Formula  Space group  System  Method  Remark  Result
Zn4AsPCl2  I-42m  (103) surface  ML-r²SCAN+rVV10  -  surface energy per unit area 0.57 J/m²
ZnNiF4  Cmmm  -  ML-HSE06  -  predicted energy gap 5.82 eV
Bi(0001) on Ta3N5(011) (pseudobrookite structure)  -  -  ML-r²SCAN+rVV10  this method failed a lab check  ideal work of separation 0.45 J/m²
cubic CrN(100) on a SiC(100) (F4̄3m) substrate, fit 2  -  -  ML-r²SCAN+rVV10 with HSE06 band edges  -  valence band discontinuity ΔEv (positive if higher in the film) 0.27 eV
ordered In₁.₅Ga₀.₅O₃  Ia3̄  hydrogen at an interstitial site (Hᵢ)  ML-DD-RSH-CAM  further charges may be stable  trap level Et − Ev (+/0) 3.81 eV
In₂₁Sc₃NpNa₄O₄₁  C2/c  -  ML-r²SCAN  -  bulk elastic modulus 137 GPa
MoSnO₄  I4₁md  at 300 K  ML-r²SCAN  -  isotopically pure lattice thermal conductivity 26.9 W/m-K
Ba9Ni7HgO17  I-4  Ni and Hg on each other's sites, charge: 0  ML-r²SCAN  -  close anti-site pair energy 0.80 eV
amorphous B (2.869 g/cc)  -  -  ML-r²SCAN+rVV10  a learned potential made the glass  energy of formation 0.27 eV/atom
amorphous As₁₇Se₂₆Sn₂₆Te₃₁  -  -  ML-r²SCAN+rVV10  a learned potential made the glass  energy of formation -0.08 eV/atom
film of a-Si₂Ga₂O₇ on GaN  -  -  ML-r²SCAN with hybrid band edges  a learned potential made the glass; this method failed a lab check  conduction band discontinuity ΔEc (positive if higher in the insulator) 2.03 eV
Pd₃Ti  P4/nmm  (1 1 0) surface plane  ML-r²SCAN  -  electron work function 4.43 eV
GaBa₃Sb₃  Cmce  -  ML-r²SCAN+rVV10  -  me* 0.53 m_0
ScLa₄K₃Si₃O₁₅  P1̄  -  ML-HSE06  -  predicted energy gap 6.21 eV
interface of AlAs with In₀.₃₇₅Ga₀.₆₂₅As₀.₅₆₂₅Sb₀.₄₃₇₅ on InAs(001)  -  -  ML-HSE06 + spin-orbit coupling  this method failed a lab check  conduction band discontinuity ΔEc (positive if higher in the second layer) -0.41 eV
La₄Si₄PPdRh₅  Cmcm  -  ML-r²SCAN  -  plasma frequency 2.54 eV
Ag₂TaScNdK₃O₇  P4̄m2  -  ML-LDA  without LO-TO splitting  highest phonon wavenumber at q = 0 (without LO–TO splitting) 757 1/cm
interface of LaScO₃ with K₀.₅Ag₀.₅NbO₃ on PrScO₃(001)  -  -  an ML model of a dielectric-dependent hybrid + spin-orbit coupling  this method failed a lab check  conduction band discontinuity ΔEc (positive if higher in the second layer) -3.11 eV
ZnAl4O7  C2/c  -  an ML model of a calculation of effective masses (r²SCAN on HSE06's structure, without spin-orbit coupling)  -  mean hole effective mass mh* 2.89 m_0
NbO_x-inserted amorphous SiO₂/HfO₂ at a cation dose of 10.9×10¹⁴ cm⁻²  -  -  ML-r²SCAN  a learned potential made the glass; this method failed a lab check; the HfO2 is largely crystalline  gate threshold voltage shift -0.238 V
Ti₂MgY₂Li₄Se₁₀  C2/m  barium incorporated on the lithium sublattice (BaLi)  ML-HSE06  further charges may be stable  trap level Et − Ev (0/-) 1.43 eV
SnGe₂Te₄  R3̄m  -  ML-r²SCAN  -  bulk elastic modulus 26.3 GPa
tetragonal Mo₅Si₃(110) deposited on hexagonal Al₅C₃N(0001)  -  -  ML-r²SCAN+rVV10  this method failed a lab check  ideal work of separation 1.83 J/m²
amorphous Te58Y27Ti15 oxynitride with 15% N  -  -  ML-HSE06  a learned potential made the glass  predicted electronic gap counting tail states 3.23 eV
interface of β-(Al₀.₇₅In₀.₂₅)₂O₃ with β-AlGaO₃ on β-Al₀.₂₅Ga₁.₇₅O₃(001)  -  -  an ML model of a dielectric-dependent hybrid + spin-orbit coupling  this method failed a lab check  valence band discontinuity ΔEv (positive if higher in the first layer) -0.11 eV
In₂Ca₃Cl₈  R3̄m  -  ML-HSE06  -  predicted energy gap 4.72 eV
film of a-Lu₀.₇Ti₀.₃O₁.₆₅ on InGaAs₂  -  -  ML-r²SCAN with hybrid band edges  a learned potential made the glass; this method failed a lab check  conduction band discontinuity ΔEc (positive if higher in the insulator) 2.47 eV
crystalline RuC on amorphous HfO2 with 2 O/nm² between them  -  -  ML-r²SCAN  a learned potential made the glass; this method failed a lab check  WF_eff 4.44 eV
TiSc₅N₆  C2/m  (1 3 1) surface plane  ML-RPBE  -  CO adsorption energy (RPBE) -0.54 eV
Bi₂Sr₂O₇  Imma  yttrium incorporated on the strontium sublattice (YSr)  ML-DD-RSH-CAM  further charges may be stable  trap level Et − Ev (+/0) 2.63 eV
In₂Ti₂Ta₂Ge₂O₁₅  C2  -  ML-r²SCAN  -  r2SCAN electronic dielectric constant 5.11
tetragonal Rb₂HgO₂(001) on a cubic SiC₂N₄(110) substrate  -  -  ML-r²SCAN+rVV10 with HSE06 band edges  -  valence band discontinuity ΔEv (positive if higher in the film) 2.41 eV